According to ML-r²SCAN+U and HSE06, trigonal GdMnTeO6 (P312) has a low-frequency dielectric constant of 13.6.
At the ML-DFT-r2SCAN level, tetragonal SrGa4Co8 (I4/mmm) shows a modulus of rigidity of 57 GPa.
According to ML-r²SCAN with HSE06 band edges, Li on Mg's site in MgO (Fm-3m) (remark: further charges may be stable) has a (-1/0) thermodynamic transition level above the valence band edge of 1.11 eV.
According to ML-DFT-r2SCAN, a (10-12)-oriented hexagonal Sc3Al surface (P6_3/mmc) has a surface energy γ of 1.43 J/m2.
At the ML-DFT-r2SCAN level, monoclinic Cr3Si2Ir3 (C2/m) (remark: without LO-TO splitting) shows a top zone-centre optical mode of 393 cm⁻¹.
At the ML-DD-r²SCANH with spin-orbit coupling level, AgBe2YO4 (R-3m) shows an estimated E_gap of 4.43 eV.
According to ML-r²SCAN+rVV10, TaB(101) (CrB type) with a CuPd(110) overlayer (remark: this method failed a lab check) has an ideal work of separation of 3.94 J/m2.
According to ML-DFT-r2SCAN, orthorhombic Ca2Sc12ZnFeN3 (Pmm2) has a plasma frequency of 1.47 eV.